Estimates, from a fitted model

Columns: ML-estimated average volume per atom [Å³]; ML-estimated formation energy [eV/atom]; ML-estimated melting temperature [K]; ML-estimated bulk modulus K [GPa]; ML-estimated room-temperature thermal conductivity [W/(cm K)]
ordered LiZn0.5Cd0.5N2: 11.15, -0.10, 1051, 80, 0.053
CaAl2PtO5: 10.52, -2.78, 1882, 180, 0.0458
CaNb2Bi2Te9: 30.3, -0.51, 1162, 38, 0.0080
V3Ag2SeS6: 17.21, -0.77, 1214, 79, 0.0086
Ti2MnPdIO13: 14.80, -1.50, 948, 52, 0.0308
ZnAl2As2: 21.0, -0.44, 1321, 64, 0.0433
Ba3In2Si4O14: 13.97, -3.02, 1910, 100, 0.0234
K3AlAu5: 25.2, -0.38, 995, 41, 0.173
NaMnC4N4: 16.09, 0.01, 642, 27, 0.0293
Sr2HS: 24.0, -1.51, 1604, 42, 0.086
BiSBr0.4Cl0.6: 25.8, -0.66, 798, 29, 0.0077
Cs1.75Rb0.25TeBr6: 36.3, -1.21, 994, 14, 0.00395
BaGa2Ti3O10: 12.08, -3.00, 1657, 130, 0.0181
Sm4Ag12S13: 21.3, -0.92, 1263, 61, 0.0054
TbZrTaO6: 12.56, -3.60, 2381, 160, 0.0248
Cs2PdF4: 23.3, -2.43, 905, 22, 0.0108